Estimates, from a fitted model

Each compound, then its ML-estimated index of refraction
TlBrO4 is 1.84
calcium mercury chloride (Ca0.05Hg0.95Cl2) is 1.87
La2Ba7Bi6Cu2O21 is 2.34
holmium titanium copper oxide (Ho2Ti4CuO12) is 2.23
copper chromium magnesium oxide (CuCr0.9Mg0.1O2) is 2.47
SrNb2Bi2WO12 is 2.39
Tl2Er2(SO4)3 is 1.76
cadmium indium iron oxide (CdInFeO4) is 2.19